Pt2CuZnAl4 [Pmmm]
functional: ML-r2SCAN
interband imaginary permittivity ε″ at 5 eV: 6.74

Sc6AlSbTe6 [C2/m]
functional: ML-r2SCAN
net magnetic moment μ: 0.000 μB/atom